Rough figures, taken from calculations and perturbed at random.

The predicted binding energy (positive if they attract) (between neutral defects) for a missing oxygen atom paired with a hafnium-on-silicon substitution in low quartz (O₂Si), using approximate hybrid DFT (HSE06), is about -0.23 eV.
Within the approximate HSE06 + SOC approximation, the hole barrier from the first layer into the second for a Hg₀.₃₁₂₅Zn₀.₆₈₇₅S/ZnSe₀.₆₈₇₅Te₀.₃₁₂₅ heterostructure on a (001) GaAs substrate takes the value about -0.84 eV.
For a germanium-on-silicon substitution paired with a gallium-on-silicon substitution in quartz (O₂Si) (P3₂21, no. 154), approximate hybrid DFT (HSE06) gives the binding energy (positive if they attract) (Fermi level at mid-gap) as 0.27 eV.
If approximate DFT (r2SCAN) is used for vacancy-mediated sulfur diffusion on the carbon sublattice in C (Fd3̄m, no. 227, diamond-cubic, q=0) (remark: The program warned of excitonic_instability at the lowest form or on the highest hop, so an electronic state may not be the lowest), the resulting top of the highest hop in which the guest moves is 7.80 eV.
Result for a sulfur–molybdenum divacancy in molybdenite (MoS₂) (P6₃/mmc, no. 194) (remark: a lower state of v_Mo–v_S(-1) may be missing), approximate DFT (r2SCAN) level, transition level above valence band (0/-1): 0.26 eV.
Approximate hybrid DFT (HSE06) | interfacial Ge occupying Al or Ga lattice sites in the Al₀.₅Ga₀.₅As/GaAs(001) heterostructure (1.56×10¹⁴ per cm²) | energy relative to the main interface site (in place of Ga, in the first atomic layer of Al0.5Ga0.5As) | 0.0 eV
